Calculated results with some random noise added

| crystal | symmetry | case | theory | remark | result |
|---|---|---|---|---|---|
| alpha-quartz GeO2 | P3121 | P on Ge's site next to a vacancy of O | approximate HSE06 hybrid DFT | P_Ge–v_O(+3) has rearranged away from the named sites; P_Ge–v_O(+3) may not be converged | ε(3+/+) − E_v 2.89 eV |
| GaN | - | substitutional Mn on the Ga site paired with substitutional In on the Ga site | approximate HSE06 hybrid DFT | - | association energy for In(Ga)⁰ + Mn(Ga)⁻ ⇌ (In(Ga)–Mn(Ga))⁻ (positive = bound) -0.15 eV |
| ZnO | - | substitutional S on the O site paired with substitutional Na on the Zn site | approximate HSE06 hybrid DFT | a level of Na_Zn may be missing | association energy for n-type limit, E_F = E_c (positive = bound) -0.05 eV |
| beta-Ga2O3 | C2/m | N on O's site next to interstitial Ga | approximate HSE06 hybrid DFT | - | association energy for neutral pair from neutral constituents (positive = bound) 2.92 eV |
| 3C-SiC | F-43m | B on Si's site next to B on Si's site | approximate HSE06 hybrid DFT | - | ε(-/2-) − E_v 1.6 eV |
| GaSb | - | Sb-site vacancy paired with substitutional Si on the Sb site | approximate HSE06 hybrid DFT | Si_Sb–v_Sb can rearrange into a lower defect; v_Sb can rearrange into a lower defect | association energy for Si(Sb)⁻ + V(Sb)⁺ + 2 h⁺ ⇌ (Si(Sb)–V(Sb))²⁺ (positive = bound) 0.41 eV |
| InGaZnO₄ | P2/m | In-site vacancy paired with substitutional Al on the Zn site, an ordered alloy | approximate HSE06 hybrid DFT | Al_Zn–v_In(+1) can rearrange into a lower defect; the host may rearrange around Al_Zn–v_In(+1); Al_Zn–v_In can rearrange into a lower defect | ε(+/-) − E_v 1.06 eV |
| AlN | - | native N interstitial paired with a native N interstitial | approximate HSE06 hybrid DFT | - | association energy for E_F = E_v + E_g/2 (positive = bound) 1.98 eV |
| HfZrO4 | Pc | Al on Hf's site next to W on Hf's site, an ordered alloy | approximate HSE06 hybrid DFT | - | association energy for Al(Hf)⁻ + W(Hf)⁺ ⇌ (Al(Hf)–W(Hf))⁰ (positive = bound) 0.08 eV |
| diamond cubic Si | Fd-3m | Ga on Si's site next to Ga on Si's site | approximate HSE06 hybrid DFT | - | association energy for E_F = E_v + E_g/2 (positive = bound) -0.1 eV |
| θ-Al₂O₃ | - | O-site vacancy paired with substitutional Mg on the Al site | approximate HSE06 hybrid DFT | - | association energy for Mg(Al)⁻ + V(O)²⁺ ⇌ (Mg(Al)–V(O))⁺ (positive = bound) 1.41 eV |
| tetragonal SrTiO₃ | I4/mcm | O-site vacancy paired with substitutional Al on the Ti site | approximate HSE06 hybrid DFT | sensitive to the host's soft mode; the perfect host can distort, which the reference lacks | ε(2+/+) − E_v 0.94 eV |
| monoclinic ZrO₂ | - | substitutional Ba on the Zr site | approximate HSE06 hybrid DFT | the host may rearrange around Ba_Zr(+2); the host may rearrange around Ba_Zr(+1); a lower state of Ba_Zr(+1) may be missing; a lower state of Ba_Zr(+2) may be missing | E_c − ε(2+/+) 4.56 eV |
| baddeleyite-type HfO₂ | - | substitutional Y on the Hf site paired with substitutional In on the Hf site | approximate HSE06 hybrid DFT | the host may rearrange around In_Hf–Y_Hf(0) | association energy for neutral pair from neutral constituents (positive = bound) 1.3 eV |
| wurtzite BeO | P6₃mc | diffusion of interstitial Pd, net charge 0 | approximate r2SCAN meta-GGA | - | 2D migration barrier in the (0 0 1) plane 1.33 eV |
| zinc-blende BAs | F-43m | diffusion of interstitial Ag, singly positive | approximate r2SCAN meta-GGA | - | three-dimensional migration energy 0.97 eV |
| hexagonal BN | - | N antisite on the B site paired with a B antisite on the N site | approximate HSE06 hybrid DFT | - | association energy for B(N)²⁻ + N(B)⁰ ⇌ (B(N)–N(B))²⁻ (positive = bound) 8.42 eV |
| alpha-quartz SiO2 | P3221 | P on Si's site next to a vacancy of O | approximate HSE06 hybrid DFT | - | ε(+/0) − E_v 5.01 eV |
| ZnS | F-43m | Cl migration by the vacancy mechanism, zinc-blende, on S's site, paired with a vacancy of S, charge +3 | approximate r2SCAN meta-GGA | The guest and the vacancy have formal charges of one sign, so they may repel, and be kept together only by the definition | three-dimensional migration energy 1.11 eV |
| hafnon (HfSiO₄) | - | substitutional F on the O site paired with substitutional F on the O site | approximate HSE06 hybrid DFT | F_O–F_O(0) has rearranged away from the named sites; the host may rearrange around F_O–F_O(0); the host may rearrange around F_O(-1) | association energy for F(O)⁻ + F(O)⁺ ⇌ (F(O)–F(O))⁰ (positive = bound) 1.52 eV |
| MoS2 | P63/mmc | Si migration by the interstitial mechanism, bulk 2H, charge +2 | approximate r2SCAN meta-GGA | - | 2D migration barrier in the (0 0 1) plane 1.61 eV |
| rutile SnO₂ | P4₂/mnm | substitutional Zn on the Sn site paired with substitutional Ga on the Sn site | approximate HSE06 hybrid DFT | the host may rearrange around Ga_Sn–Zn_Sn(-1) | association energy for Ga(Sn)⁻ + Zn(Sn)⁰ ⇌ (Ga(Sn)–Zn(Sn))⁻ (positive = bound) 0.37 eV |
| InP | - | In-site vacancy paired with substitutional N on the P site | approximate HSE06 hybrid DFT | N_P–v_In(+1) can rearrange into a lower defect; the host may rearrange around N_P–v_In(+1); N_P–v_In can rearrange into a lower defect | ε(+/2-) − E_v 0.8 eV |
| GaP | - | migration of the Mg(Ga)–V(Ga) pair, net charge -4 | approximate r2SCAN meta-GGA | The guest and the vacancy have formal charges of one sign, so they may repel, and be kept together only by the definition; In r2SCAN a form with the empty site further from the guest, or the host further rearranged, lies up to 0.3 eV below the lowest compact form; The r2SCAN search in 216 sites also met a path whose top is at only about 1.8 eV | three-dimensional migration energy 2.33 eV |
| CaF2 | Fm-3m | O on F's site next to interstitial H | approximate HSE06 hybrid DFT | the host may rearrange around O_F(+1) | association energy for O(F)⁺ + Hᵢ⁺ ⇌ (O(F)–Hᵢ)²⁺ (positive = bound) -0.44 eV |
| SiGe | F-43m | Sb migration by the interstitial mechanism, ordered zinc-blende, charge -1 | approximate HSE06 hybrid DFT | - | 2D migration barrier in the (1 -1 -1) plane 0.71 eV |
| sinoite (Si₂N₂O) | - | substitutional B on the Si site paired with substitutional Al on the Si site | approximate HSE06 hybrid DFT | - | association energy for n-type limit, E_F = E_c (positive = bound) -0.27 eV |
| bixbyite Y₂O₃ | - | H interstitial defect paired with an O-site vacancy | approximate HSE06 hybrid DFT | the atom fills the vacancy | ε(+/-) − E_v 4.67 eV |
| bixbyite In₂O₃ | Ia-3 | substitutional Mo on the In site paired with substitutional F on the O site | approximate HSE06 hybrid DFT | - | association energy for E_F = E_v + E_g/2 (positive = bound) -0.66 eV |